Estimated by a model fitted to DFT

{"compound": "alpha-quartz GeO2", "space_group": "P3121", "system": "nearest-neighbour pair of C at an interstitial site and the P_Ge substitutional defect", "method": "estimated HSE06", "remark": "shallow levels aren't counted", "+1/0 charge-state transition energy above the VBM [eV]": 4.19}
{"compound": "4H-SiC", "system": "1NN complex of the Be interstitial with a single N interstitial", "method": "surrogate HSE06", "remark": "shallow levels aren't counted", "ε(+2/+1) referenced to the valence band edge [eV]": 0.2}
{"compound": "C", "space_group": "Fd-3m", "system": "extra, interstitial Na atom beside an As_C substitution", "method": "ML-HSE06", "remark": "shallow levels aren't counted", "E(+2/+1) − E_VBM [eV]": 3.44}
{"compound": "monoclinic ZrO2", "system": "P on Zr's site next to Ta on Zr's site", "method": "surrogate HSE06", "remark": "shallow levels aren't counted", "location of ε(+3/+2) above the valence band edge [eV]": 0.22}